Estimated by a model fitted to DFT

We ran ML-r2SCAN meta-GGA on migration of the In interstitial in tetragonal ZrO$_{2}$ (q = +3) and found that its migration barrier is 2.06 eV. We ran estimated HSE06 hybrid DFT on a pair made of substitutional B on the Al site and the F interstitial in rhombohedral LaAlO$_{3}$ and found that its binding energy (positive if they attract) (B_Al(0) + F_i(-1) → B_Al–F_i(-1)) is 0.44 eV. We ran ML-HSE06 hybrid DFT on a pair made of substitutional Fe on the In site and substitutional P on the In site in cubic In$_{2}$O$_{3}$ and found that its binding energy (positive if they attract) (between neutral defects) is 1.06 eV. We ran ML-estimated HSE06 hybrid DFT on a pair made of substitutional Ni on the Sc site and substitutional Zn on the Sc site in cubic Sc$_{2}$O$_{3}$ (remark: shallow levels aren't counted) and found that its transition level below conduction band (+1/0) is 4.81 eV. We ran ML-HSE06 hybrid DFT on a pair made of an O-on-Al antisite defect and substitutional Sc on the Al site in θ-Al$_{2}$O$_{3}$ in C2/m, #12 (remark: shallow levels aren't counted) and found that its transition level above valence band (+1/0) is 2.59 eV. When a pair made of substitutional Sr on the Ga site and substitutional Ta on the Zn site in InGaZnO$_{4}$ in P2/m, #10 (atomically ordered alloy) is calculated with surrogate HSE06 hybrid DFT (remark: shallow levels aren't counted), the transition level above valence band (+2/+1) is 2.73 eV. We ran ML-predicted HSE06 hybrid DFT on a pair made of substitutional B on the Ga site and substitutional Hf on the Ga site in CuAu-I ordered In$_{0.5}$Ga$_{0.5}$As (atomically ordered alloy) and found that its binding energy (positive if they attract) (Fermi level at the conduction band's bottom) is 0.03 eV. When a pair made of substitutional Ga on the Si site and substitutional Sc on the Si site in sinoite (Si$_{2}$N$_{2}$O) is calculated with surrogate HSE06 hybrid DFT, the binding energy (positive if they attract) (Ga_Si(-1) + Sc_Si(-1) → Ga_Si–Sc_Si(-2)) is -0.82 eV.